# Values estimated by a neural network for known or invented materials

Formula	Space group	Theory	Formation energy [eV per atom]
Au₅Cu₂Ni₃	R3̄m, no. 166	ML-r2SCAN meta-GGA	0.05
SnIr₃La₆	I4/mcm, no. 140	ML-r2SCAN meta-GGA	-0.78
TiZrGe₂	Pmn2₁, no. 31	ML-r²SCAN+rVV10	-0.78
CoIr₂SrRa₂O₇	Pmmm, no. 47	ML-r²SCAN+U	-1.92
GaCoNb₆	Pm3̄, no. 200	ML-r2SCAN meta-GGA	-0.13
CaHfCoBiSb₆Pd₄	P4mm, no. 99	ML-r2SCAN meta-GGA	-0.44
La3Au2Ge2	C2/m	ML-r2SCAN meta-GGA	-0.90
Au₅Ru₅Zn₃Mg₃La₄	Ibam, no. 72	ML-r2SCAN meta-GGA	-0.44